Estimates from a network trained on simulations for materials that may not exist.

When Na2PO3F [P63/mmc] is calculated with ML-DFT (r2SCAN), the mean electron mass is 0.55 electron masses. We ran ML-DFT (r2SCAN) on CaFe2O4-type CaCo2O4 and found that its mean electron mass is 1.77 electron masses. When monoclinic Mn1 O10 P2 Ti2 [P21/c] is calculated with ML-r²SCAN+U, the mean electron mass is 11.9 electron masses. We ran ML-r²SCAN+U on monoclinic O8 S2 Te1 [C2/c] and found that its mean electron mass is 1.88 electron masses.